Rough figures, taken from calculations and perturbed at random

bixbyite Sc2O3, complex of Al replacing a Sc atom and Mg replacing a Sc atom by approximate HSE06 (remark: the host may rearrange around Al_Sc–Mg_Sc(+1); the host may rearrange around Al_Sc–Mg_Sc(+2)) -> transition level above valence band (+2/+1) 0.08 eV
4H-SiC, B interstitial, q = +1 by approximate r2SCAN -> activation energy for migration (within the (0 0 1) plane) 0.44 eV
2H-AlN, nearest-neighbor pair of a Zr_Al substitution and O on the N site by approximate HSE06 -> transition level above valence band (-1/-2) 5.5 eV
m-HfO2, N on O's site next to Si on Hf's site by approximate HSE06 (remark: N_O–Si_Hf(+5) can rearrange into a lower defect) -> binding energy (attraction positive) for N_O(+4) + Si_Hf(+1) → N_O–Si_Hf(+5) 1.69 eV
Si-I, Al at a Si site paired with an extra, interstitial Fe atom by approximate HSE06 (remark: at or just beyond a band edge in HSE06) -> energy of the 0/-1 transition below the conduction band bottom -0.08 eV
α-Al2O3, lanthanum in place of one aluminum atom paired with a Si_Al substitution by approximate HSE06 -> binding energy with pair and constituents neutral 0.41 eV
monoclinic ZrO2 [P21/c], substitutional Ge on the Zr site adjacent to Nb substituting for Zr by approximate HSE06 -> binding energy evaluated at the host's own trapped hole's level -0.26 eV
HfZrO4 [Pc], Ga atom occupying a Hf site paired with Si substituting for Hf, an ordered alloy by approximate HSE06 -> transition level above valence band (0/-1) 1.71 eV